Machine-learning estimates, not calculations

| formula | functional | remark | work per unit area to separate the interface into two free surfaces [J m⁻²] |
|---|---|---|---|
| Na(110) on ZnSnP2(101) | ML-estimated r2SCAN+rVV10 | this method failed a lab check: work of separation | 1.33 |
| HgIn(10-14) on Sr2In2O5(100) | ML-estimated r2SCAN+rVV10 | this method failed a lab check: work of separation | 1.95 |
| NbAs(101) on Pa(101) | ML-estimated r2SCAN+rVV10 | - | 3.64 |
| DyH2(111) on MnS(100) | ML-estimated r2SCAN+rVV10 | this method failed a lab check: work of separation | 1.2 |
| Fd-3m ZrMo2(111) on Fd-3m Ge(111) | ML-estimated r2SCAN+rVV10 | this method failed a lab check: work of separation | 3.14 |
| Pm-3m YAg(110) on R-3 ZnTiO3(0001) | ML-estimated r2SCAN+rVV10 | this method failed a lab check: work of separation | 2.43 |
| tetragonal PbTiO3(100) on Ag2ZnSiS4(010) | ML-estimated r2SCAN+rVV10 | - | 0.61 |
| monoclinic MoO2(100) on BaNiO3(10-10) | ML-estimated r2SCAN+rVV10 | this method failed a lab check: work of separation | 1.19 |